Rough figures, taken from calculations and perturbed at random.

With the approximate r²SCAN functional, the top of the highest hop in which the guest moves for diffusion of zinc-site aluminum via zinc vacancies in ZnTe (F-43m, zinc-blende, -1 charge state) works out to about 1.17 eV.
Approximate r²SCAN top of the highest hop in which the guest moves for S migration by the vacancy mechanism in Si3N4 (P63/m, β-phase, on N's site, paired with a vacancy of N, charge +2): 5.1 eV.
For a system consisting of Ca migration by the vacancy mechanism in Ga2O3 (C2/m, β-phase, on Ga's site, paired with a vacancy of Ga, charge -4) (remark: The guest and the vacancy have formal charges of one sign, so they may repel, and be kept together only by the definition; In r2SCAN a form with the empty site further from the guest, or the host further rearranged, lies up to 0.5 eV below the lowest compact form; The r2SCAN search in 90 sites also met a path whose top is at only about 1.8 eV), the approximate r²SCAN top of the highest hop in which the guest moves is 1.01 eV.
Applied to diffusion of nickel-site copper via nickel vacancies in Ni (Fm-3m, fcc), approximate r²SCAN gives the top of the highest hop in which the guest moves as about 1.6 eV.
Based on approximate r²SCAN, the top of the highest hop in which the guest moves for diffusion of magnesium-site cadmium via magnesium vacancies in MgO (Fm-3m, rock-salt, -2 charge state) is estimated at 1.60 eV.
The approximate r²SCAN number for the top of the highest hop in which the guest moves of diffusion of copper-site platinum via copper vacancies in Cu (Fm-3m, fcc) is 1.28 eV.
Result for diffusion of indium-site lanthanum via indium vacancies in In2O3 (Ia-3, bixbyite, -3 charge state), approximate HSE level, top of the highest hop in which the guest moves: 2.29 eV.
With approximate r²SCAN, the top of the highest hop in which the guest moves for Ru migration by the vacancy mechanism in Mo (Im-3m, bcc, on Mo's site, paired with a vacancy of Mo) is 1.25 eV.
For diffusion of arsenic-site phosphorus via arsenic vacancies in AlAs (F-43m, zinc-blende, +1 charge state) (remark: The lowest form's or the saddle's largest moves, in the smaller cell and then in HSE06, add up to over 0.8 Å, so HSE06's value is less sure), the approximate HSE top of the highest hop in which the guest moves is about 1.92 eV.
If approximate r²SCAN is used for vanadium migration by the vacancy mechanism in TiC (Fm-3m, rock-salt, on Ti's site, paired with a vacancy of Ti) (remark: The search reached its limit of time before it had tried every likely hop, so a lower path is likelier than usual; The C atoms round a vacancy of Ti can bond to each other in many ways, of which a search meets only some), the resulting top of the highest hop in which the guest moves is about 4.77 eV.
[approximate HSE] The top of the highest hop in which the guest moves for diffusion of silicon-site tellurium via silicon vacancies in SiC (F-43m, 3C, neutral) (remark: r2SCAN's barrier changed by +0.47 eV from the smaller supercell to the larger, so it may not be converged in the cell's size; The program warned of excitonic_instability at the lowest form or on the highest hop, so an electronic state may not be the lowest; At the highest saddle the closed shell isn't the lowest electronic state) is about 4.2 eV.
